Rough figures, taken from calculations and perturbed at random

We ran approximate HSE06 on Mg_Al-F_O in alpha-aluminum oxide (space group R-3c, No. 167) and found that its binding energy (positive if they attract) (Fermi level at mid-gap) is 0.51 eV.
We ran approximate HSE06 on Sr_Hf-F_O in ferroelectric orthorhombic hafnia and found that its binding energy (positive if they attract) (Fermi level at the conduction band's bottom) is -0.2 eV.